Surrogate-model predictions

* monoclinic hafnium oxide (space group P21/c), lutetium substituting for hafnium paired with the chromium interstitial (Lu_Hf–Cr_i): ML-estimated HSE E_bind (Fermi level at the host's own trapped hole's level, positive means attraction) 0.68 eV
* silicon-I, silver substitutional paired with the lithium interstitial (Ag_Si–Li_i): ML-predicted HSE (remark: shallow levels aren't counted) ε(+/0) − E_v 0.36 eV